Surrogate-model predictions

Within ML-estimated r²SCAN+rVV10, t-ZrO$_{2}$ (001) on a ZnSiN$_{2}$ (010) substrate is found to have an interfacial work of separation of 3.13 J m⁻².
Within ML-estimated r²SCAN+rVV10, CaGeN$_{2}$ (110) on a HfSe$_{2}$ (0001) substrate is found to have an interfacial work of separation of 0.4 J m⁻².
Within ML-estimated r²SCAN+rVV10, TiAl$_{3}$ (001) on a FePd (101) substrate is found to have an interfacial work of separation of 3.73 J m⁻².
Within ML-estimated r²SCAN+rVV10, Ni$_{3}$N (0001) on a Ni$_{2}$Ge (101) substrate is found to have an interfacial work of separation of 3.9 J m⁻².
Ge (100) on a RbNdS$_{2}$ (10$\bar{1}$1) substrate was studied in ML-estimated r²SCAN+rVV10, where its interfacial work of separation equals 0.74 J m⁻².
Within ML-estimated r²SCAN+rVV10, TaSi$_{2}$ (0001) on a hexagonal CdS (0001)B substrate (remark: this method failed a lab check: work of separation) is found to have an interfacial work of separation of 1.52 J m⁻².
CuInS$_{2}$ (101) on a Ca$_{2}$SiO$_{4}$ (100) substrate was studied in ML-estimated r²SCAN+rVV10, where its interfacial work of separation equals 0.99 J m⁻².
Ni (111) on a Cu$_{3}$Au (100) substrate was studied in ML-estimated r²SCAN+rVV10, where its interfacial work of separation equals 3.77 J m⁻².
Pd$_{5}$B$_{2}$ (201) on a TmAu (111) substrate was studied in ML-estimated r²SCAN+rVV10, where its interfacial work of separation equals 3.28 J m⁻².
Within ML-estimated r²SCAN+rVV10, Fm-3m DyH2(110) on F-43m BN(110) (remark: this method failed a lab check: work of separation) is found to have an interfacial work of separation of 1.7 J m⁻².
LiGa (111) on a V$_{8}$N (100) substrate was studied in ML-estimated r²SCAN+rVV10, where its interfacial work of separation equals 2.79 J m⁻².
TiSe (10$\bar{1}$0) on an Ir (100) substrate was studied in ML-estimated r²SCAN+rVV10, where its interfacial work of separation equals 3.62 J m⁻².
Within ML-estimated r²SCAN+rVV10, Cmcm CrB(010) on F-43m LiAlSi(100) (remark: this method failed a lab check: work of separation) is found to have an interfacial work of separation of 4.48 J m⁻².
ScAlN$_{2}$ (010) [wurtzite (10-10)] on a NdGaO$_{3}$ (001) substrate was studied in ML-estimated r²SCAN+rVV10, where its interfacial work of separation equals 1.94 J m⁻².
Within ML-estimated r²SCAN+rVV10, NbSe$_{2}$ (0001) on a Sc$_{3}$InN (110) substrate is found to have an interfacial work of separation of 2.26 J m⁻².
Within ML-estimated r²SCAN+rVV10, CaAg (111) on a Ni$_{3}$C (11$\bar{2}$3) substrate is found to have an interfacial work of separation of 2.7 J m⁻².
TiTc (100) on a hexagonal C (0001) substrate was studied in ML-estimated r²SCAN+rVV10, where its interfacial work of separation equals 1.66 J m⁻².
Within ML-estimated r²SCAN+rVV10, hexagonal YSi$_{2}$ (11$\bar{2}$0) on an Ir$_{2}$P (111) substrate is found to have an interfacial work of separation of 3.41 J m⁻².
ScB$_{2}$ (0001) on a BP (111)B substrate was studied in ML-estimated r²SCAN+rVV10 (remark: this method failed a lab check: work of separation), where its interfacial work of separation equals 3.72 J m⁻².
Within ML-estimated r²SCAN+rVV10, Pd$_{4}$S (001) on a Ti (0001) substrate is found to have an interfacial work of separation of 5.23 J m⁻².
Within ML-estimated r²SCAN+rVV10, PtSi (100) on a TaN (10$\bar{1}$0) (P$\bar{6}$m2) substrate is found to have an interfacial work of separation of 1.89 J m⁻².
P213 RhSi(100) on R-3m NaTlO2(10-14) was studied in ML-estimated r²SCAN+rVV10 (remark: this method failed a lab check: work of separation), where its interfacial work of separation equals 1.92 J m⁻².
Pd (111) on a Zn (10$\bar{1}$0) substrate was studied in ML-estimated r²SCAN+rVV10, where its interfacial work of separation equals 3.84 J m⁻².
Al (111) on a Ta (110) substrate was studied in ML-estimated r²SCAN+rVV10, where its interfacial work of separation equals 3.82 J m⁻².